Within ML-r²SCAN, LaTeP4Rh10 (#1) is found to have an interband ε2 (0.5 eV) of 57.